Properties predicted by machine learning for possibly hypothetical materials (not calculations):

When a film of hexagonal LaBr3(10-11) on orthorhombic Ca2Al2O5(110) is calculated with ML-r²SCAN+rVV10 with HSE06 band edges, the valence band offset E_v(LaBr3) − E_v(Ca2Al2O5) is -1.29 eV.
When P-3m1 MgBr2(0001) on P42/mnm GeO2(110) is calculated with ML-r²SCAN+rVV10 with HSE06 band edges, the valence band offset E_v(MgBr2) − E_v(GeO2) is 1.57 eV.
When a film of trigonal MgO2H2(0001) on rhombohedral RbErO2(10-14) is calculated with ML-r²SCAN+rVV10 with HSE06 band edges (remark: 4f levels left out), the valence band offset E_v(MgO2H2) − E_v(RbErO2) is -1.55 eV.
When a film of monoclinic Y2Si2O7(110) on tetragonal CuGaSe2(110) is calculated with ML-r²SCAN+rVV10 with HSE06 band edges, the valence band offset E_v(Y2Si2O7) − E_v(CuGaSe2) is -3.28 eV.
We ran ML-r²SCAN+rVV10 with HSE06 band edges on F-43m ZnSe(110) on Cc Cu2GeS3(010) and found that its valence band offset E_v(ZnSe) − E_v(Cu2GeS3) is -0.81 eV.
We ran ML-r²SCAN+rVV10 with HSE06 band edges on a film of tetragonal SrMoO4(001) on tetragonal BiOBr(001) and found that its valence band offset E_v(SrMoO4) − E_v(BiOBr) is -0.25 eV.
We ran ML-r²SCAN+rVV10 with HSE06 band edges on a film of cubic SrCl2(111) on rhombohedral KLaO2(0001) and found that its valence band offset E_v(SrCl2) − E_v(KLaO2) is -5.39 eV.
We ran ML-r²SCAN+rVV10 with HSE06 band edges on a film of cubic MgO(100) on cubic La2O3(110) and found that its valence band offset E_v(MgO) − E_v(La2O3) is -0.22 eV.
We ran ML-r²SCAN+rVV10 with HSE06 band edges on I-42d AgAlS2(103) on P42/mnm NiF2(100) and found that its valence band offset E_v(AgAlS2) − E_v(NiF2) is 2.56 eV.
When a film of cubic InP(110) on cubic KI(100), lattice match 2 is calculated with ML-r²SCAN+rVV10 with HSE06 band edges, the valence band offset E_v(InP) − E_v(KI) is 1.23 eV.
When a film of tetragonal MgF2(101) on rhombohedral SmSI(0001) is calculated with ML-r²SCAN+rVV10 with HSE06 band edges (remark: 4f levels left out), the valence band offset E_v(MgF2) − E_v(SmSI) is -3.84 eV.
When a film of cubic NaI(100) on tetragonal LaOBr(001) is calculated with ML-r²SCAN+rVV10 with HSE06 band edges, the valence band offset E_v(NaI) − E_v(LaOBr) is 1.53 eV.
We ran ML-r²SCAN+rVV10 with HSE06 band edges on a film of hexagonal CdS(10-10) on tetragonal Ca4P2O(001) and found that its valence band offset E_v(CdS) − E_v(Ca4P2O) is -1.02 eV.
When P-4m2 AlInP2(100) [zincblende (110)] on C2/c Li3TaS4(001) is calculated with ML-r²SCAN+rVV10 with HSE06 band edges, the valence band offset E_v(AlInP2) − E_v(Li3TaS4) is 1.24 eV.
When a film of cubic CdS(110) on orthorhombic CaSO4(100) is calculated with ML-r²SCAN+rVV10 with HSE06 band edges, the valence band offset E_v(CdS) − E_v(CaSO4) is 2.46 eV.
When a film of orthorhombic Ag2BaSnS4(100) on rhombohedral Bi2Te2Se(0001) is calculated with ML-r²SCAN+rVV10 with HSE06 band edges, the valence band offset E_v(Ag2BaSnS4) − E_v(Bi2Te2Se) is 0.24 eV.